Machine-learning estimates, not calculations

Within ML-HSE06, the Ca-on-Si substitution directly beside the Hf_Si substitutional defect in β-Si3N4 is found to have a binding energy (attraction positive) for Ca_Si(-2) + Hf_Si(0) → Ca_Si–Hf_Si(-2) of 0.14 eV.
The N_O-Sn_Hf pair in monoclinic HfO2 was studied in ML-HSE06, where its pair binding energy at total charge +5 equals 0.4 eV.
Within estimated HSE06, substitutional Mn on the Zr site paired with Al on the Zr sublattice at nearest-neighbour distance in monoclinic ZrO2 (space group P21/c) (remark: shallow levels aren't counted) is found to have a transition level for -3/-4 relative to the VBM of 5.18 eV.
Within ML-predicted HSE06, cadmium in place of one indium atom next to substitutional gallium on the indium sublattice in bixbyite In2O3 (remark: shallow levels aren't counted) is found to have an energy of the +1/0 transition above the valence band top of 0.45 eV.
A nearest-neighbor pair of F on the Si site and Al at a Si site in 4H-SiC (space group P63mc) was studied in estimated HSE06, where its fixed-charge binding energy for Al_Si(-1) + F_Si(0) → Al_Si–F_Si(-1) equals 0.57 eV.
Fe on the Ga sublattice directly beside C at a site normally held by Ga in β-Ga2O3 was studied in estimated HSE06, where its binding energy of the 0 complex equals 0.74 eV.
Within surrogate HSE06, the nearest-neighbour pair of substitutional Ti on the Al site and Fe substituting for Al in wurtzite AlN (space group P63mc) (remark: shallow levels aren't counted) is found to have a transition level above valence band (+1/0) of 2.6 eV.
A nearest-neighbor pair of W in place of one Al atom and an In_Al substitution in θ-Al2O3 was studied in ML-predicted HSE06, where its binding energy (positive if they attract) (between neutral defects) equals 0.04 eV.
Within ML-predicted HSE06, the nearest-neighbour pair of Cu on the Hf sublattice and the O_i defect in Hf0.5Zr0.5O2 in hafnia's polar orthorhombic form, with Hf and Zr in alternate (001) planes is found to have a neutral complex dissociation energy of 1.54 eV.
Within ML-predicted HSE06 hybrid DFT, a complex of vanadium at an interstitial site and a Li substitutional on Ga in hexagonal gallium nitride (remark: shallow levels aren't counted) is found to have an acceptor level (-/0) below Ec of 0.13 eV.